Machine-learning estimates for known or invented materials:

Calculations on a Mg<sub>Li</sub> center in tetragonal Li<sub>2</sub>CN<sub>2</sub> (space group I4/mmm) with ML-HSE (remark: further charges may be stable) yield a transition level above valence band (+1/0) of 4.17 eV.